Surrogate-model predictions

Calculations on Zr5Si3(10-10) (P63/mcm) covered by ScSe(100) (Fm-3m) with estimated r2SCAN+rVV10 yield a work of separation of 1.96 J/m².